Surrogate-model predictions for real and hypothetical materials:

Calculations on amorphous Se90Ta10 oxide with an ML model of a learned potential yield a mass density of 4.06 g/cm3.
With ML-r2SCAN+rVV10, we obtain for Ba4AgAuI2 (P2/m, No. 10) a predicted bandgap energy of 0.00 eV.
Calculations on the LiTaO3(11−20)/CuPd(110) interface with ML-r2SCAN+rVV10 (remark: this method failed a lab check) yield a separation work of 1.23 J/m².
Calculations on a Br_Se center in W2MoSe6 (P-6m2, No. 187) with ML-r2SCAN+rVV10 with HSE06 band edges (remark: further charges may be stable) yield a (0/-1) defect level above the top of the valence band of 1.49 eV.
With an ML model of the study of adsorption in HSE06 (starting from r2SCAN's structures), we obtain for a (111) slab of Ti4BeP2 (Cmcm, No. 63) an adsorption energy E_ads of Cl at the HSE06 level of -2.76 eV.
With ML-r2SCAN+rVV10, we obtain for Sn27Zn5.3Ge2.8O64.9 glass (remark: a learned potential made the glass) a mass density of 6.33 g/cm3.
Calculations on amorphous Si62H27C11 at 2.097 g/cm³ with ML-r2SCAN+rVV10 (remark: a learned potential made the glass) yield a formation energy per atom (E_form) of 0.19 eV atom⁻¹.
Calculations on CdSe(000-1) contacted by ScNi2 with ML-r2SCAN yield a γ_int of -0.23 J/m².
Calculations on a dilute solid solution of aluminum in Hf (P6_3/mmc, No. 194) with ML-r2SCAN yield a heat of solution ΔH_sol from the pure element of -0.63 eV.
With ML-r2SCAN+rVV10, we obtain for Si25.7Ba11.3Al5.4B2.7O14.8N40.1 glass (remark: a learned potential made the glass) a mass density of 3.72 g/cm3.
With ML-HSE06 + spin-orbit coupling, we obtain for GaSb/Al0.3125Ga0.6875As0.0625Sb0.9375 (substrate: GaSb(001)) (remark: this method failed a lab check) a valence band lineup (GaSb measured from Al0.3125Ga0.6875As0.0625Sb0.9375) of 0.16 eV.
With ML-r2SCAN, we obtain for Na3CoSi3AgO10 (P-1, No. 2) a me* of 11.9 m_0.